Output of a DFT surrogate for materials that may not exist (not calculations):

Ag4 Sb1 Sn3 Sr2 (space group Amm2) by ML-r²SCAN => formation energy from the elements -0.4 eV per atom
Ca2 N9 Zr6(0001) slab (space group P-31m) by ML-GGA-PBEsol => E_surf 1.3 J m-2
Bi3 Co1(010) slab (space group Pnma) by an ML model of the study of adsorption in HSE06+D4 (starting from r²SCAN's structures) => energy of adsorption of hydrogen from D4-corrected HSE06 0.2 eV
Pnma SrH2(001) on P63mc BeO(10-10) by ML-r²SCAN+rVV10 (remark: this method failed a lab check) => interfacial work of separation 1.1 J m-2